# Predictions of a model fitted to DFT (not simulated directly)

At the ML-r²SCAN+rVV10 level, amorphous Hf<sub>0.62</sub>Al<sub>0.38</sub>O<sub>1.001</sub>N<sub>0.539</sub> (remark: a learned potential made the glass) shows a formation energy relative to the pure elements of -2.81 eV/atom.

According to ML-r²SCAN+rVV10, amorphous TiO2-Sc2O3-B2O3 (16.9 mol% Sc2O3 and 8.1 mol% B2O3, balance TiO2) (remark: a learned potential made the glass) has a formation energy relative to the pure elements of -3.34 eV/atom.